Machine-learning estimates, not calculations

formula; functional; work of separation W_sep [J/m2]
tetragonal AlGaAs2(001) [zincblende (100)] on top of orthorhombic Cs2Se3(010); ML-r2SCAN+rVV10; 0.62